Source of all values: a machine-learned model estimating the named method's output, not calculations or measurements. Some random noise has been added.

Within the ML-HSE06 approximation, the complex binding energy (neutral defects, energy released on pairing) for Si substituting for Ti adjacent to La substituting for Ti in rutile (TiO2) takes the value 0.8 eV.
For the bulk-to-interface transfer energy (dopant energy at the best interface site minus that in the semiconductor) of the B_i defect at the interface between Sb and Si(111) (remark: an idealized interface), ML-r2SCAN yields -2.4 eV.
The ML-HSE06 functional places the binding energy E_b (neutral defects, energy released on pairing) for Mg on Si's site next to N on O's site in α-quartz SiO2 (P3221) at about 2.2 eV.
We report the ML-r2SCAN interface segregation energy for the Ca2In/Ge(110) heterointerface hosting one Al atom in place of a host Ge atom (remark: an idealized interface) as about -0.7 eV.
The ML-r2SCAN+rVV10 number for the relaxed separation energy per unit area of the Cu(001)/V2O5(001) boundary decorated with B at a coverage of 0.20 ML (remark: this method failed a lab check: a work of adhesion's change between two substrates) is 1.1 J/m².
The ML-r2SCAN result for the interface segregation energy (lowest-energy interface site minus semiconductor bulk site) of substitutional Zn at the Ge(111) face beneath a layer of Sn (white tin) (remark: an idealized interface) is 0.2 eV.
With ML-r2SCAN, the segregation energy per atom (most stable interface position minus a position inside the semiconductor) for an extra Cu atom between lattice sites at an interface site in the ZrVSi (relaxed from COD 9008332)/Si(001) stack (remark: an idealized interface) is about -0.88 eV.
ML-r2SCAN | an overlayer of Sn(100) on 4H-type SiC(11-20) with 3.7 N atoms per square nanometre at the buried interface (remark: not checked against measurements) | work of separation (relaxed, with the impurity staying on whichever surface gives the lower energy) | 1.4 J/m²
The value we adopt for the ML-r2SCAN relaxed work of separation (impurity left on the energetically preferred surface) of Zn(0001) in contact with V-terminated V3Si(111) across an interface containing a sheet density of 1.3e15 B atoms per cm² (remark: not checked against measurements) is 1.8 J/m².
